Approximate values: calculated results with some random noise added.

Question: For monolayer In2Se3-tet stacked on monolayer GeS, what is the electron barrier from the bottom layer into the top layer in approximate r2SCAN+rVV10 with HSE06 band edges? Answer: about -0.93 eV.
Modelling monolayer PtSe2 stacked on monolayer BiClTe with approximate r2SCAN+rVV10 with HSE06 band edges, one finds that the electron barrier from the bottom layer into the top layer is 0.4 eV.
The approximate r2SCAN+rVV10 with HSE06 band edges prediction for the electron barrier from the bottom layer into the top layer of monolayer Bi2Te2S stacked on monolayer MoSe2 is -1.07 eV.
The predicted electron barrier from the bottom layer into the top layer for monolayer BiOI stacked on monolayer In2Se3-oct, using approximate r2SCAN+rVV10 with HSE06 band edges, is 0.47 eV.
Our approximate r2SCAN+rVV10 with HSE06 band edges estimate of the electron barrier from the bottom layer into the top layer for monolayer YOBr stacked on monolayer ZrSSe is 2.7 eV.
The table lists the approximate r2SCAN+rVV10 with HSE06 band edges electron barrier from the bottom layer into the top layer for monolayer GeH stacked on monolayer MoxW1−xTe2 (x = 0.75) as 0.09 eV.
System: In2Se3-tet on SiH; functional: approximate r2SCAN+rVV10 with HSE06 band edges; electron barrier from the bottom layer into the top layer: about -1.99 eV.
Checked the approximate r2SCAN+rVV10 with HSE06 band edges electron barrier from the bottom layer into the top layer for monolayer PtS2 stacked on monolayer MoxW1−xSe2 (x = 0.25) and got about -0.5 eV.
For reference, the approximate r2SCAN+rVV10 with HSE06 band edges electron barrier from the bottom layer into the top layer for Mo0.25W0.75Te2 on MoSTe is about -0.11 eV.
As for monolayer MoTeS stacked on monolayer WSeTe (remark: unreliable, as it has next to no gap), the electron barrier from the bottom layer into the top layer with approximate r2SCAN+rVV10 with HSE06 band edges comes out at about -0.9 eV.
At the approximate r2SCAN+rVV10 with HSE06 band edges level, the electron barrier from the bottom layer into the top layer for SnSe2 on Bi2Te3 is about 0.6 eV.
This section concerns WSSe on WSe2, whose electron barrier from the bottom layer into the top layer in approximate r2SCAN+rVV10 with HSE06 band edges is about 0.21 eV.
